Values estimated by a neural network for known or invented materials (not simulated directly)

1. Ti2WPd5B2 (P4/mbm): ML-DFT (r2SCAN) interband part of Im ε(ω) at a photon energy of 0.75 eV 51
2. La₄Sn₅Si₂ (P6₃/mcm): ML-DFT (r2SCAN) interband part of Im ε(ω) at a photon energy of 0.75 eV 49.8
3. Y₃ScAl₁₂Sn₂Os₆ (Cm): ML-DFT (r2SCAN) interband part of Im ε(ω) at a photon energy of 0.75 eV 32.6
4. Sr₂Cu (C2/m): ML-DFT (r2SCAN) interband part of Im ε(ω) at a photon energy of 0.75 eV 40.6
5. Y2ZrCo3 (Cmmm): ML-DFT (r2SCAN) interband part of Im ε(ω) at a photon energy of 0.75 eV 13.6
6. SrMo₄Cu (Pmma): ML-DFT (r2SCAN) interband part of Im ε(ω) at a photon energy of 0.75 eV 39.2
7. Zn4Cd2In5Si4Pt6 (P1): ML-DFT (r2SCAN) interband part of Im ε(ω) at a photon energy of 0.75 eV 49.0
8. Ba₃Er₆Ni₂AgSb₃ (Pmma): ML-DFT (r2SCAN) interband part of Im ε(ω) at a photon energy of 0.75 eV 24.7